# Output of a DFT surrogate for materials that may not exist

an ML model of an optimally tuned hybrid gives orthorhombic Y7LuMo8Br8O32 [C222, No. 21] an estimated band-gap energy of 4.35 eV.
ML-HSE06 hybrid DFT gives tetragonal Fr2MgH4 [I4/mmm, No. 139] an estimated band-gap energy of 3.64 eV.
ML-r2SCAN+rVV10 with HSE06 band edges predicts that K3As(0001) [P63/mmc]/Si(111) [Fd-3m], coincidence cell 2 has a valence-band edge of K3As above that of Si of 0.01 eV.
ML-r2SCANh predicts that tetragonal In3Ga4Al5As12 [I-4, No. 82] has a formation energy from the elements of -0.53 eV/atom.